Provenance: each value below was estimated by a machine-learned model emulating the named method, and none was calculated or measured. Some random noise has been added.

Estimated neutral-pair binding energy (positive when the pair is more stable than its separate neutral parts) for one Au atom in an interstitial position as a nearest neighbour of the W_Si substitutional defect in Si (Fd-3m) (estimated HSE06): 3.18 eV.
When an interstitial Cu atom paired with interstitial Al at nearest-neighbour distance in silicon (remark: all defects neutral) is treated with estimated HSE06, the defect-pair binding energy is 0.4 eV.
Density functional theory with estimated HSE06 puts the defect-defect binding energy for Mn at a site normally held by Si with substitutional Mo on the Si site as its nearest neighbour in Si (remark: all defects neutral) at about 1.6 eV.
Property: pair stabilization energy (energy saved by combining two neutral defects into a neutral complex); system: the first-neighbour pair formed by an interstitial Co atom and an interstitial Li atom in SiGe, ordered as zinc blende (the real alloy is random); estimated HSE06 value: 1.2 eV.
The neutral binding energy (referenced to the two isolated neutral defects, positive if pairing is favoured) that estimated HSE06 assigns to the Co-on-Ge substitution next to interstitial Na in SiGe, ordered as zinc blende (the real alloy is random) is 1.3 eV.
If you need the interstitial binding energy (relative to the existing neutral cluster and a distant neutral interstitial, positive if bound) for an interstitial vanadium atom attached to a vacant site bordered by two Al in substitutional positions in germanium, estimated HSE06 gives 2.4 eV.
For the Nb interstitial and the Ta interstitial on neighbouring sites in SiGe (F-43m), the association energy (energy released on pairing, with all species neutral) expected from estimated HSE06 is 0.6 eV.
In the estimated HSE06 description of substitutional Ba on the Ge site and one Ni atom in place of a host Ge atom in adjacent positions in the SiGe, ordered as zinc blende (the real alloy is random) lattice, the pair binding energy (energy of the isolated neutral defects minus that of the neutral pair) is 1.4 eV.
The binding energy (neutral pair relative to its separate neutral parts, positive if bound) obtained with estimated HSE06 for a complex of Sn on the Si sublattice and a single Ru interstitial at nearest-neighbour separation in SiGe (F-43m) is about 0.05 eV.
The estimated HSE06 result for the binding energy of germanium containing Pd at a site normally held by Ge and one Mo atom in place of a host Ge atom as nearest neighbours (remark: all defects neutral) is 0.6 eV.
The estimated HSE06 data give the binding energy (drop in energy from two distant neutral defects to one neutral pair) for SiGe, ordered as zinc blende (the real alloy is random) containing the S-on-Ge substitution and Ba on the Si sublattice as nearest neighbours as 2.8 eV.
In the case of the Ti_Si substitutional defect adjacent to the Mg-on-Si substitution in silicon, the association energy (energy released on pairing, with all species neutral) from estimated HSE06 is 2.0 eV.
Evaluating the binding energy (separated minus paired, all defects neutral) for Ta at an interstitial site and interstitial vanadium on neighbouring sites in SiGe (F-43m) with estimated HSE06 gives about 1.1 eV.
The predicted association energy (energy released on pairing, with all species neutral) for Cl occupying one Ge site immediately neighbouring Sb on a host lattice site in Ge, using estimated HSE06, is 1.4 eV.
